Estimates only: a machine-learned model predicted what each named method would give, and no value below is a calculation or measurement. Some random noise has been added.

For the In-on-Si substitution where V3B2 meets Si(111) (remark: an idealized interface), we find the ML-predicted r2SCAN interface segregation energy to be about -1.7 eV.
When a single Ti interstitial at the plane of contact between LaSi2 and SiGe(001) (remark: an idealized interface) is treated with ML-predicted r2SCAN, the energy of segregation (dopant at the optimal interface site minus dopant in the semiconductor) is -2.1 eV.
Property: association energy (energy released on pairing, with all species neutral); system: Li at an interstitial site as a nearest neighbour of the W-on-Zn substitution in zinc-blende ZnS; ML-predicted HSE06 value: about 1.3 eV.
Evaluating the interfacial work of separation (both surfaces relaxed, impurity retained by the one that binds it more strongly) for a film of Os(0001) on NiGe(111) (MnP structure) with an amount of Cl equivalent to 2/3 ML at the interface (remark: this method has passed no lab check, and failed one on pairs that react) with ML-predicted r2SCAN+rVV10 gives 0.7 J/m².
Density functional theory with ML-predicted r2SCAN+rVV10 puts the relaxed separation work for the Pt3Sn(111)/V-ended aluminium diboride-type VB2(0001) boundary decorated with B impurities at 1.4e15 cm⁻² (remark: this method has passed no lab check, and failed one on pairs that react) at 4.0 J/m2.
For wurtzite AlN in which the V_Al defect has captured interstitial Pt (remark: all defects neutral), the ML-predicted HSE06 binding energy is about 9.5 eV.
Modelling interstitial Co at the plane of contact between Pt2Ga3 (relaxed from COD 7221119) and Si(111) (remark: an idealized interface) with ML-predicted r2SCAN, one finds that the segregation energy is about -1.6 eV.
The relaxed separation energy per unit area obtained with ML-predicted r2SCAN for Au(111) bonded to Mo-ended A15-type Mo3Si(001) with 6.3e14 atoms/cm² of S in between (remark: not checked against measurements) is 0.42 J/m².
Property: separation energy per unit area (after relaxation, impurity kept on the side that minimizes the energy); system: Sn(100)/Co-ended FeSi-type CoSi(111) with a sheet density of 1.4e15 Cl atoms per cm² between film and substrate (remark: this method has passed no lab check, and failed one on pairs that react); ML-predicted r2SCAN+rVV10 value: 0.9 J/m².
Based on ML-predicted HSE06, the defect binding energy (pair and separate parts all uncharged, positive means bound) for a single N interstitial and F at an interstitial site side by side in ZnS is estimated at 1.44 eV.
For reference, the ML-predicted r2SCAN solute segregation energy (energy with the dopant at its preferred interface site less that with it in the semiconductor) for interstitial vanadium at the Si(111) face beneath a layer of Ti3Pt5 (remark: an idealized interface) is about -2.1 eV.
What does ML-predicted r2SCAN give for the dopant segregation energy of an extra Na atom between lattice sites at the interface between Au3Cu and Si(001) (remark: an idealized interface)? about -1.88 eV.
According to ML-predicted r2SCAN, the interface segregation energy for C at an interstitial site placed at the Y5Ge3-on-Si(111) interface (remark: an idealized interface) equals about -3.5 eV.
Result for silicon containing the H interstitial attached to the vacancy-centred P3V cluster (remark: all defects neutral), ML-predicted HSE06 level, binding energy of the added interstitial: 2.68 eV.
Applied to the Rh(111)-on-PtSi(011) (MnP structure) interface carrying O at 3.2 atoms per nm² (remark: this method has passed no lab check, and failed one on pairs that react), ML-predicted r2SCAN+rVV10 gives the impurity-modified work of separation as 2.4 J/m2.
